Machine-learning estimates, not calculations

- low quartz (SiO2), Y occupying one Si site and interstitial K on neighbouring sites: ML-predicted HSE06 reaction energy gain for Y_Si(0) + K_i(+1) → Y_Si–K_i(+1) 0.83 eV
- β-Si3N4 in P63/m, Br on N's site next to Na on Si's site: ML-predicted HSE06 (remark: shallow levels aren't counted) transition level above valence band (-1/-2) 4.4 eV
- quartz-type GeO2, complex of Si at a site normally held by Ge and a single Cu interstitial at nearest-neighbour separation: estimated HSE06 binding energy of the pair in charge state -1 0.36 eV
- zinc-blende GaAs in F-43m, F on As's site next to Y on Ga's site: ML-predicted HSE06 (remark: shallow levels aren't counted) (+2/+1) level measured from the valence band maximum 0.62 eV
- rhombohedral LaAlO3, complex of an As_O substitution and Sr in place of one La atom: ML-HSE06 binding energy (positive if they attract) (between neutral defects) 2.28 eV
- wurtzite GaN in P63mc, As on Ga's site next to Br on N's site: ML-predicted HSE06 (remark: shallow levels aren't counted) ε(+2/0) above the valence band maximum 2.8 eV
- monoclinic HfO2, nearest-neighbor pair of a C_i interstitial and a W_Hf substitution: ML-HSE06 (remark: shallow levels aren't counted) (0/-1) level measured from the valence band maximum 3.61 eV
- 4H-SiC, Se at a site normally held by Si and interstitial N side by side: ML-predicted HSE06 fixed-charge binding energy for Se_Si(0) + N_i(-1) → Se_Si–N_i(-1) 0.93 eV
- cubic Sc2O3 in Ia-3, extra Fe atom between lattice sites immediately neighbouring Ag on the Sc sublattice: surrogate HSE06 fixed-charge binding energy (q = 0) 1.89 eV
- germanium, substitutional phosphorus on the germanium sublattice beside fluorine replacing a germanium atom: estimated HSE06 (remark: shallow levels aren't counted) energy of the +2/+1 transition below the conduction band bottom 0.56 eV
- monoclinic ZrO2, Si_Zr substitution next to a K_i interstitial: ML-estimated HSE06 binding energy (positive if they attract) (Fermi level at the host's own trapped hole's level) 0.2 eV
- MgO in Fm-3m, Sn at a Mg site paired with Zn on the Mg site: estimated HSE06 (remark: shallow levels aren't counted) E(+2/0) − E_VBM 4.51 eV